These calculated values have been blurred a little, so none is exact

We ran approximate HSE06 on the In-Y pair (In(Hf)–Y(Hf)) in baddeleyite-type hafnium(IV) oxide and found that its binding energy (positive if they attract) (Fermi level at mid-gap) is 0.12 eV.